Estimates, from a fitted model

# ML-estimated highest phonon frequency [cm⁻¹]; ML-estimated Debye θ [K]; ML-estimated thermal conductivity [W/(m K)]; ML-estimated enthalpy of formation ΔH_f [eV/atom]
CeNiAs (space group P4/nmm) 233 278 2.86 -1.1
Pb$_{0.2}$Sn$_{0.8}$Se 108 196 0.79 -0.44
Si2Ru 488 600 16.8 -0.50
Ga$_2$Hg$_2$I$_4$S$_3$ 416 132 0.56 -0.53
Cu$_3$Ge$_2$Te$_6$ 228 201 2.11 -0.15
KSc(SO$_3$)$_2$ 1082 348 2.26 -2.2
V0.1Ti0.9O2 843 683 4.19 -3.2
C$_{13}$N$_2$ 1784 898 86 0.14